arsenene monolayer supported on Mo(100) / ML-r2SCAN+rVV10 / unrelaxed W_sep 4.9 J m⁻²
BiOCl monolayer supported on Os(10-10) / ML-r2SCAN+rVV10 / unrelaxed W_sep 0.6 J m⁻²
Bi2Se3 monolayer supported on TaN(110) / ML-r2SCAN+rVV10 / unrelaxed W_sep 4.5 J m⁻²
SnSe monolayer supported on Al(111) / ML-r2SCAN+rVV10 / unrelaxed W_sep 0.6 J m⁻²
monolayer MoSi2N4 on Ir(110) / ML-r2SCAN+rVV10 / unrelaxed W_sep 0.8 J m⁻²
SnS2 monolayer supported on Mg(0001) / ML-r2SCAN+rVV10 / unrelaxed W_sep 7.9 J m⁻²
arsenene monolayer supported on NiSi2(111) / ML-r2SCAN+rVV10 / unrelaxed W_sep 0.7 J m⁻²
monolayer α-In2Se3 (tetrahedral In down) on TiTe2 / ML-r2SCAN+rVV10 / unrelaxed W_sep 0.2 J m⁻²